Estimates, from a fitted model

Columns: ML-estimated band gap [electronvolts]; ML-estimated atomic volume Ω [Å³]; ML-estimated energy of formation [eV/atom]; ML-estimated thermal conductivity κ [W/(m K)]; ML-estimated rigidity modulus [GPa]
SmCu4B3O10 is 2.47 10.8 -2.04 2.9 44.2
Li2Sb2SiS6 is 2.23 22 -0.78 1.1 14.8
cesium dysprosium silver selenide CsDy2AgSe4 is 1.77 28 -1.67 1.0 23.6
K2WCl4.5O1.5 is 2.57 25 -1.82 0.77 8.3
Sr2P4Ir3O18 is 1.41 12.5 -2.16 3.1 43.7
O9Rb2Te3Zn2 (P63/m, hexagonal) is 3.97 17.8 -1.53 1.1 16.1
ZnSiAg2Te4 (I-4) is 1.61 29 -0.24 0.74 17.1
NaSnBiS4 is 1.56 25 -0.65 0.76 17.3